# Output of a DFT surrogate for materials that may not exist (not calculations)

Compound	Functional	Remark	Metal gate effective work function [eV]
HfPb on amorphous HfO2	ML-DFT-r2SCAN	a learned potential made the glass; this method failed a lab check	3.62
crystalline Pd3Zr gate electrode on a-ZrO2, with 2 O/nm² at the interface	ML-DFT-r2SCAN	a learned potential made the glass; this method failed a lab check	4.08
crystalline Zr3ScC4 gate electrode on a-HfO2	ML-DFT-r2SCAN	a learned potential made the glass; this method failed a lab check	3.49
crystalline Nb3TiN4 gate electrode on a-HfO2	ML-DFT-r2SCAN	a learned potential made the glass; this method failed a lab check	3.70
crystalline HfMoC2 gate electrode on a-HfO2	ML-DFT-r2SCAN	a learned potential made the glass; this method failed a lab check	4.15
crystalline InN gate electrode on a-Al2O3	ML-DFT-r2SCAN	a learned potential made the glass; this method failed a lab check	4.37
crystalline HfW gate electrode on a-ZrO2, with 7 O/nm² at the interface	ML-DFT-r2SCAN	a learned potential made the glass; this method failed a lab check	3.65
RuCr gate electrode on a-ZrO2	ML-DFT-r2SCAN	a learned potential made the glass; this method failed a lab check	4.22
largely disordered HfPt gate electrode on a-HfO2	ML-DFT-r2SCAN	a learned potential made the glass; this method failed a lab check	3.62
crystalline Ti3Nb on amorphous ZrO2	ML-DFT-r2SCAN	a learned potential made the glass; this method failed a lab check	3.60
crystalline Pt3Pd gate electrode on a-ZrO2	ML-DFT-r2SCAN	a learned potential made the glass; this method failed a lab check	5.22